Predictions of a model fitted to DFT for possibly hypothetical materials:

We ran ML-r2SCAN+rVV10 on Cr (110) bonded to Ni2B (112) (CuAl2 structure) (remark: this method failed a lab check) and found that its wetting angle θ is 64 deg.